ML estimates for real and hypothetical materials:

Within ML-r²SCAN+rVV10, Zn (0001) on a ZrC (001) substrate (remark: this method failed a lab check) is found to have a work of interfacial separation per unit area of 1.71 J/m2.
Within ML-r²SCAN+rVV10, Ir (111) on a Si-terminated Mo5Si3 (110) substrate (remark: this method failed a lab check) is found to have a work of interfacial separation per unit area of 4.34 J/m2.
Pt (111) on a B-terminated Mo2B (001) substrate was studied in ML-r²SCAN+rVV10 (remark: this method failed a lab check), where its work of interfacial separation per unit area equals 4.52 J/m2.
Mo(110) on La2SiO5(−101) (X1 oxyorthosilicate structure) was studied in ML-r²SCAN+rVV10 (remark: this method failed a lab check), where its work of interfacial separation per unit area equals 1.38 J/m2.
K(110) on BeAl2O4(100) (olivine structure) was studied in ML-r²SCAN+rVV10 (remark: this method failed a lab check), where its work of interfacial separation per unit area equals 1.04 J/m2.
CuAu (101) on a LaInO3 (001) substrate was studied in ML-r²SCAN+rVV10 (remark: this method failed a lab check), where its work of interfacial separation per unit area equals 1.24 J/m2.
Within ML-r²SCAN+rVV10, Ni (001) on a Ta2O5 (100) substrate (remark: this method failed a lab check) is found to have a work of interfacial separation per unit area of 1.51 J/m2.
Pb (001) on a SrF2 (111) substrate was studied in ML-r²SCAN+rVV10 (remark: this method failed a lab check), where its work of interfacial separation per unit area equals 0.26 J/m2.
Nb(110) on Mo2N(100) (anti-anatase structure) was studied in ML-r²SCAN+rVV10 (remark: this method failed a lab check), where its work of interfacial separation per unit area equals 4.30 J/m2.
Within ML-r²SCAN+rVV10, CuPd (110) on a RuO2 (101) substrate (remark: this method failed a lab check) is found to have a work of interfacial separation per unit area of 1.96 J/m2.
Mo(110) on MoO2(010) (tugarinovite structure) was studied in ML-r²SCAN+rVV10 (remark: this method failed a lab check), where its work of interfacial separation per unit area equals 3.24 J/m2.
Pt (111) on a ZrN (001) substrate was studied in ML-r²SCAN+rVV10 (remark: this method failed a lab check), where its work of interfacial separation per unit area equals 3.94 J/m2.
Within ML-r²SCAN+rVV10, Au (001) on a NiGe (111) substrate (remark: this method failed a lab check) is found to have a work of interfacial separation per unit area of 2.27 J/m2.
Cr (110) on a BeO (11−20) substrate was studied in ML-r²SCAN+rVV10 (remark: this method failed a lab check), where its work of interfacial separation per unit area equals 1.11 J/m2.
Cu(001) on WSi-ended W5Si3(110) (W5Si3 structure) was studied in ML-r²SCAN+rVV10 (remark: this method failed a lab check), where its work of interfacial separation per unit area equals 3.89 J/m2.
W (110) on a VSi2 (11−21) substrate was studied in ML-r²SCAN+rVV10 (remark: this method failed a lab check), where its work of interfacial separation per unit area equals 4.76 J/m2.
Within ML-r²SCAN+rVV10, NiAl(110) on Nb2O5(111) (B-type pentoxide structure) (remark: this method failed a lab check) is found to have a work of interfacial separation per unit area of 0.98 J/m2.
Ta(110) on V2C(111) (ζ-Fe2N structure) was studied in ML-r²SCAN+rVV10 (remark: this method failed a lab check), where its work of interfacial separation per unit area equals 4.56 J/m2.
Within ML-r²SCAN+rVV10, K (110) on a MoB2 (10−14) substrate (remark: this method failed a lab check) is found to have a work of interfacial separation per unit area of 1.32 J/m2.
Within ML-r²SCAN+rVV10, Fe (110) on a CaMoO4 (001) substrate (remark: this method failed a lab check) is found to have a work of interfacial separation per unit area of 1.31 J/m2.
Within ML-r²SCAN+rVV10, Nb(110) on Al2SiO5(101) (andalusite structure) (remark: this method failed a lab check) is found to have a work of interfacial separation per unit area of 1.44 J/m2.
Cu3Au(111) on BaSO4(001) (baryte structure) was studied in ML-r²SCAN+rVV10 (remark: this method failed a lab check), where its work of interfacial separation per unit area equals 0.45 J/m2.
In (101) on a Sb2O3 (100) substrate was studied in ML-r²SCAN+rVV10 (remark: this method failed a lab check), where its work of interfacial separation per unit area equals 0.24 J/m2.
Within ML-r²SCAN+rVV10, Sr(111) on Al-ended Nb2AlC(0001) (211 MAX structure) (remark: this method failed a lab check) is found to have a work of interfacial separation per unit area of 1.68 J/m2.